Crystal  Symmetry  Case  Functional  Remark  Result
Au₁₂Ca₅In₃Sb  C2/m  (100) slab  ML-r2SCAN  -  E_vac − EF 3.81 eV
Au₃GaO₆  C2/m  -  ML-HSE06  -  high-frequency dielectric constant ε∞ 5.52
Ga₄HfMn₂  R3m  -  ML-r2SCAN  -  modulus of elasticity in shear 60 GPa
Cu(001) on NaTaO3(001) (orthorhombic perovskite structure)  -  -  ML-r2SCAN+rVV10  this method failed a lab check  ideal work of separation (W_sep) 0.92 J m⁻²